Machine-learning estimates, not calculations

* m-HfO2, nearest-neighbor pair of a Ta atom occupying a Hf site and substitutional Be on the Hf sublattice: estimated HSE06 neutral complex dissociation energy 3.62 eV
* 3C-SiC, substitutional Co on the Si sublattice diffusing with a Si vacancy, q = +2: estimated r2SCAN diffusion barrier 4.79 eV